Neural-network predictions for real and hypothetical materials:

crystal  symmetry  functional  remark  highest optical phonon frequency at Γ [cm-1]
PtAgNi2La2  P-62m  ML-DFT-r2SCAN  without LO-TO splitting  190
Ti4Mg6Ho6CaAs6O36  P-1  ML-r2SCAN+U  without LO-TO splitting  820
NdAsSe  I-4  ML-DFT-r2SCAN  without LO-TO splitting  205
FeBaAg2F7  Imma  ML-r2SCAN+U  without LO-TO splitting  525